Q: What does ML-HSE06 + spin-orbit coupling give for AlSb/In0.0625Al0.8125Ga0.125As0.1875Sb0.8125 on InP(001) (remark: this method failed a lab check)?
A: The valence-band edge of AlSb above that of In0.0625Al0.8125Ga0.125As0.1875Sb0.8125 is 0.0 eV.